Estimated by a model fitted to DFT

ferroelectric orthorhombic HfO2(100) grown on trigonal CaSb2O6(10-12) | estimated r2SCAN+rVV10 | interfacial work of separation 2.38 J m⁻²
hexagonal Ti2AlC(0001) grown on monoclinic Cu2GeSe3(010) | estimated r2SCAN+rVV10 (remark: this method failed a lab check: work of separation) | interfacial work of separation 3.45 J m⁻²
orthorhombic Ir2Si(100) grown on tetragonal Ta2B(101) | estimated r2SCAN+rVV10 | interfacial work of separation 6.37 J m⁻²
face-centered cubic Pd(111) grown on cubic Li2AgSb(110) | estimated r2SCAN+rVV10 (remark: this method failed a lab check: work of separation) | interfacial work of separation 2.59 J m⁻²
hexagonal Pd2Ge(10-10) grown on A-Nd2O3(0001) | estimated r2SCAN+rVV10 (remark: this method failed a lab check: work of separation) | interfacial work of separation 1.2 J m⁻²
tetragonal TaAs(001) grown on orthorhombic HfSi(001) | estimated r2SCAN+rVV10 | interfacial work of separation 4.07 J m⁻²
cubic LaSb(100) grown on tetragonal PtS(001) | estimated r2SCAN+rVV10 (remark: this method failed a lab check: work of separation) | interfacial work of separation 0.84 J m⁻²
Pbca PdSe2(001) on F-43m SiGe(110) | estimated r2SCAN+rVV10 | interfacial work of separation 0.69 J m⁻²
Fm-3m Pt(111) on Pm-3m CsPbF3(110) | estimated r2SCAN+rVV10 (remark: this method failed a lab check: work of separation) | interfacial work of separation 0.76 J m⁻²
tetragonal Ti3Ge(110) grown on cubic Pd16S7(110) | estimated r2SCAN+rVV10 | interfacial work of separation 3.82 J m⁻²
Im-3m Cs(111) on P312 SrGeTeO6(11-22) | estimated r2SCAN+rVV10 (remark: this method failed a lab check: work of separation) | interfacial work of separation 1.71 J m⁻²
cubic ZrB12(100) grown on hexagonal Tb(0001) | estimated r2SCAN+rVV10 | interfacial work of separation 4.19 J m⁻²
tetragonal Ga2AsP(100) [zincblende (110)] grown on tetragonal BiOI(001) | estimated r2SCAN+rVV10 | interfacial work of separation 0.19 J m⁻²
cubic Fe(110) grown on bct In(001) | estimated r2SCAN+rVV10 | interfacial work of separation 2.51 J m⁻²
rhombohedral BaTiF6(10-10) grown on vacancy-ordered double perovskite Cs2ZrCl6(100) | estimated r2SCAN+rVV10 | interfacial work of separation 0.33 J m⁻²
Cmcm SrSn(010) on P21/c TaON(11-1) | estimated r2SCAN+rVV10 (remark: this method failed a lab check: work of separation) | interfacial work of separation 0.98 J m⁻²